A fitted model's guesses for materials that may not exist:

| Formula | Method | Density [g/cm^3] |
|---|---|---|
| a-Ge0.54Al0.46O1.098N0.448 | an ML model of a learned potential | 3.6 |
| amorphous Sb82La16Al2 oxynitride with 31% N | an ML model of a learned potential | 5.3 |
| a-As30Sb3Se39S28 | an ML model of a learned potential | 3.8 |
| amorphous 50.7SiO2–23.1Al2O3–13.4La2O3–12.7Ta2O5 (mol%) | an ML model of a learned potential | 4.3 |
| a-La0.36Ti0.33Si0.31O1.61N0.14 | an ML model of a learned potential | 4.6 |
| amorphous Al51Mg39Si5Sc5 oxide | an ML model of a learned potential | 2.9 |
| amorphous Al80Si12Y8 oxide | an ML model of a learned potential | 3.1 |
| amorphous 89.5SiO2–6.6Sc2O3–3.9Al2O3 (mol%) | an ML model of a learned potential | 2.3 |
| amorphous 69.3SiO2–28.1Ta2O5–2.6Y2O3 (mol%) | an ML model of a learned potential | 4.4 |
| amorphous Si17Se70Ga13 | an ML model of a learned potential | 3.7 |
| amorphous 33.3Y2O3–33.3Al2O3–33.3SiO2 (mol%) | an ML model of a learned potential | 3.8 |
| amorphous Sb13Ge15Se72 | an ML model of a learned potential | 4.4 |